Machine-learning estimates, not calculations

formula & space group & system & functional & result \\
\hline
La2O3 & P-3m1 & migration of interstitial Pd, hexagonal, charge +2 & surrogate r2SCAN & rate-limiting migration barrier 1.49 eV \\
Cu2O & - & Zr interstitial in the +2 charge state, cuprite & ML-estimated r2SCAN & kinetic barrier to long-range diffusion 0.69 eV \\
BN & F-43m & interstitial Br atom [-1], zinc-blende & surrogate r2SCAN & migration enthalpy 2.43 eV \\
ZnTe & - & vacancy-assisted Lu on Zn sites (with V_Zn) carrying total charge -1, zinc-blende & estimated HSE06 & migration barrier 1.57 eV \\
LaAlO3 & R-3c & B interstitial [-1], rhombohedral & ML-predicted r2SCAN & migration barrier 1.7 eV \\
TiO2 & I41/amd & Fe migration by the vacancy mechanism, anatase, on Ti's site, paired with a vacancy of Ti, charge 0 & ML-r2SCAN & long-range migration barrier 2.3 eV \\
3C-SiC & - & interstitial Nb atom with charge +1 & ML-r2SCAN & migration barrier 1.77 eV \\
Si & Fd-3m & migration of interstitial Ta, diamond-cubic, charge +2 & estimated HSE06 & diffusion barrier 2.38 eV \\
α-quartz SiO2 & - & interstitial N atoms carrying total charge +1 & ML-r2SCAN & migration barrier 1.48 eV \\
zinc-blende ZnS & - & interstitially diffusing Ru, q = +1 & surrogate r2SCAN & hopping barrier for long-range diffusion 0.76 eV \\
GeO2 & P42/mnm & vanadium migration by the interstitial mechanism, rutile, charge 0 & ML-estimated HSE06 & migration barrier 0.89 eV \\
ZrO2 & P42/nmc & Ni atom at an interstitial site carrying total charge +2, tetragonal & estimated r2SCAN & hopping barrier for long-range diffusion 2.04 eV \\
Y3Al5O12 & Ia-3d & Ga interstitial with charge +3, garnet & ML-estimated r2SCAN & migration barrier 0.87 eV \\
HfSiO4 & I41/amd & Ag(i) [+2], zircon-type & ML-predicted r2SCAN & migration energy 0.27 eV \\
Mo & Im-3m & Ba hopping via vacancies, bcc, on Mo's site, paired with a vacancy of Mo & ML-predicted r2SCAN & diffusion barrier 1.91 eV \\
Si2N2O & Cmc21 & interstitial B with charge 0, orthorhombic & ML-estimated HSE06 & migration enthalpy 1.94 eV \\